Estimated by a model fitted to DFT

With ML-HSE06, we obtain for the nearest-neighbour configuration of an extra Na atom between lattice sites and Sc on the Hf sublattice in polar orthorhombic HfO2 (remark: shallow levels aren't counted) a 0/-2 level relative to the VBM of 5.8 eV.